According to ML-hybrid DFT (HSE06), AlCr3ScSe8 (R3m) has a predicted band gap E_g of 0.09 eV.
At the ML-hybrid DFT (HSE06) level, ordered SnTe₀.₇₅S₀.₂₅ (C2/m, monoclinic) shows a predicted band gap E_g of 0.00 eV.
At the ML-hybrid DFT (HSE06) level, SrCd23O24 (Cmmm) shows a predicted band gap E_g of 0.80 eV.
At the ML-hybrid DFT (HSE06) level, Bi₃Br₂O₁₄Y₃ (P-1, triclinic) shows a predicted band gap E_g of 3.27 eV.
According to ML-evGW0, NaMg₂InSe₄ (sodium magnesium indium selenide) (I-42m, tetragonal) has a predicted band gap E_g of 3.88 eV.
At the ML-hybrid DFT (HSE06) level, LaAl₃O₆ (lanthanum aluminum oxide) (R-3, rhombohedral) shows a predicted band gap E_g of 5.95 eV.
According to ML-hybrid DFT (HSE06), TaAlFeOs2Pt5 (Cmmm) has a predicted band gap E_g of 0.00 eV.
At the ML model of an optimally tuned hybrid with spin-orbit coupling level, F₁₇Mg₉MoO₂ (Pnma, orthorhombic) shows a predicted band gap E_g of 6.85 eV.
According to ML-hybrid DFT (HSE06), O₉P₂Se₂ (Cc, monoclinic) has a predicted band gap E_g of 4.29 eV.
At the ML-hybrid DFT (HSE06) level, Ga₅Lu₃O₁₂ garnet shows a predicted band gap E_g of 5.26 eV.
At the ML-hybrid DFT (HSE06) level, NiSc2SbO6 (R-3) shows a predicted band gap E_g of 1.81 eV.
According to ML-hybrid DFT (HSE06), MgPtSi (magnesium platinum silicide) (P4/nmm, tetragonal) has a predicted band gap E_g of 0.00 eV.
According to ML-DD-r2SCANH with spin-orbit coupling, Hf₄InFe₃F₂₀ (hafnium indium iron fluoride) (C2, monoclinic) has a predicted band gap E_g of 4.57 eV.
At the ML-hybrid DFT (HSE06) level, Y2Cu4ZnSe3 (R3m) shows a predicted band gap E_g of 0.00 eV.
At the ML-hybrid DFT (HSE06) level, NaErTe₂ (sodium erbium telluride) (R-3m, rhombohedral) (remark: 4f levels left out) shows a predicted band gap E_g of 1.82 eV.
At the ML-hybrid DFT (HSE06) level, B₂C₂La₃Mg₄Ni₂₁ (R-3m, rhombohedral) shows a predicted band gap E_g of 0.00 eV.
At the ML-hybrid DFT (HSE06) level, Sr₄SnSe₅ (strontium tin selenide) (Pbcn, orthorhombic) shows a predicted band gap E_g of 2.09 eV.
According to ML-DD-RSH-CAM with spin-orbit coupling, Cs₂H₁₀MgSi₂Zn₂ (P-1, triclinic) has a predicted band gap E_g of 4.56 eV.
According to ML-hybrid DFT (HSE06), Y₁₂Sc₅Ru₂S₁₂ (yttrium scandium ruthenium sulfide) (Pm, monoclinic) has a predicted band gap E_g of 0.00 eV.
According to ML-GW (G0W0@r2SCAN), AlS (aluminum sulfide) (I4₁cd, tetragonal) has a predicted band gap E_g of 2.52 eV.
According to ML-hybrid DFT (HSE06), TlPbLaBr₆ (thallium lead lanthanum bromide) (P-31c, trigonal) has a predicted band gap E_g of 4.34 eV.
At the ML-G0W0 with spin-orbit coupling level, Cd₃Mg₁₂S₅Te₁₀ (Pnnm, orthorhombic) shows a predicted band gap E_g of 2.90 eV.
According to ML-G0W0 with spin-orbit coupling, AgAlSeTe (Cc, monoclinic) has a predicted band gap E_g of 2.30 eV.
At the ML-hybrid DFT (HSE06) level, GeNb₂Se₄ (P2₁/c, monoclinic) shows a predicted band gap E_g of 0.13 eV.